Rough figures, taken from calculations and perturbed at random

| compound | space group | case | theory | remark | result |
|---|---|---|---|---|---|
| alpha-quartz silicon dioxide | - | complex formed by C incorporated on the Si sublattice and C incorporated on the Si sublattice | approximate HSE | the host may rearrange around C_Si–C_Si(-2); some electrons of C_Si–C_Si(-2) may be the host's own; some electrons of C_Si(-2) may be the host's own; the host may rearrange around C_Si(-2) | E_bind for C_{Si} (q = -2) + C_{Si} (q = 0) ⇌ (C_{Si}-C_{Si}) (q = -2) (energy cost of separating the pair) 1.47 eV |
| monoclinic ZrO2 | P21/c | Cl on O's site next to F on O's site | approximate HSE | - | transition level ε(+/2+) measured from the VBM 4.95 eV |
| hafnia (HfO2) | No. 29 | complex formed by Sr incorporated on the Hf sublattice and Al incorporated on the Hf sublattice | approximate HSE | the host may rearrange around Al_Hf–Sr_Hf(-1) | E_bind for Al_{Hf} (q = -1) + Sr_{Hf} (q = 0) ⇌ (Al_{Hf}-Sr_{Hf}) (q = -1) (energy cost of separating the pair) 1.1 eV |
| HZO (HfZrO4) | No. 7 | complex formed by Sr incorporated on the Hf sublattice and Al incorporated on the Zr sublattice, ordered arrangement of the alloy atoms | approximate HSE | the host may rearrange around Al_Zr–Sr_Hf(0) | E_bind for Al_{Zr} (q = 0) + Sr_{Hf} (q = 0) ⇌ (Al_{Zr}-Sr_{Hf}) (q = 0) (energy cost of separating the pair) 1.29 eV |
| gallium(III) nitride (GaN) | - | complex formed by Ge incorporated on the Ga sublattice and Be incorporated on the Ga sublattice | approximate HSE | - | E_bind for neutral defects (energy cost of separating the pair) 3.06 eV |
| diamond cubic Si | Fd-3m | P on Si's site next to interstitial C | approximate HSE | - | E_bind for P_{Si} (q = +1) + C_{i} (q = -1) + e⁻ ⇌ (P_{Si}-C_{i}) (q = -1) (energy cost of separating the pair) 1.67 eV |
| 4H-SiC | P63mc | F on C's site next to Si on C's site | approximate HSE | - | E_bind for F_{C} (q = +3) + Si_{C} (q = 0) ⇌ (F_{C}-Si_{C}) (q = +3) (energy cost of separating the pair) 0.21 eV |
| aluminum nitride (AlN) | - | migration of the Si interstitial, q=+4 | approximate r²SCAN | r2SCAN's barrier changed by +0.40 eV from the smaller supercell to the larger, so it may not be converged in the cell's size | (0 0 1) in-plane migration barrier 2.41 eV |
| θ-aluminum oxide | No. 12 | migration of the Pt interstitial, q=0 | approximate r²SCAN | - | migration energy along [0 1 0] 1.1 eV |
| monoclinic gallium(III) oxide | - | complex formed by N incorporated on the O sublattice and C incorporated on the O sublattice | approximate HSE | - | E_bind for C_{O} (q = 0) + N_{O} (q = -1) ⇌ (C_{O}-N_{O}) (q = -1) (energy cost of separating the pair) 2.53 eV |